Machine-learning estimates (not first-principles results):

In(101)–Nb-terminated Nb2AlC(0001) interface by ML-r2SCAN+rVV10 (remark: this method failed a lab check) => separation work 3.2 J m⁻²
orthorhombic Sn2Pd2Au intermetallic (space group Cmmm) by ML-DFT (r2SCAN) => E_f -0.3 eV/atom
Cu4CrSe4 (space group I-42m) by ML-DFT (r2SCAN) => bulk modulus 69 GPa
monoclinic ScSb3Te6 (space group P2_1/c) by ML-r2SCAN+rVV10 => shear modulus 14 GPa